Estimates, from a fitted model

Table. ML-estimated energy gap [eV].
CaAl6Te5O11: 3.0
NaV4Ag11O16: 2.1
Ba3LaSc0.92Nd0.08S6 (R-3c): 2.6
CsIn7Se11: 1.8
SrCdSnSe4: 2.1
BiFe0.96Ni0.04O3: 2.3
Co0.81Mn0.19Fe2O4: 1.6
tetragonal CsAlHg2Se4 (I-4): 2.0
La2VCu0.15Co0.85O6: 0.59
RbNa3S2 (C2/m): 3.0
MgLiPS4: 3.5
SrZrB2O6: 5.8
HfZnN2: 2.7
CsPGa3: 1.1
Be9In5As10P: 1.1
K0.9Rb0.1Cl: 8.2
K2.48Na0.52YSi2O7: 6.1
Rb2W2Te2O11: 3.7
Ba0.951Eu0.05TiO2.87: 3.2
Cs3Nb3(BO6)2: 3.7
Ca2PtO4: 2.1
Na2SnO2: 2.7
Pb0.8Ba0.2SbO2I: 2.6
V2B2O5: 2.3
Ba2Si3Pd: 0.41
Si1.8Se0.2Te3: 1.5
Sn0.09Ge0.91Se: 1.1
Ca2Fe3MoNbO10: 1.4
Cs2PSe2(H2O)2: 3.6
Ag10Fe2Bi4S13: 1.1
Cs2AgBiI0.37Br5.63: 2.2
MnTlBr3: 3.5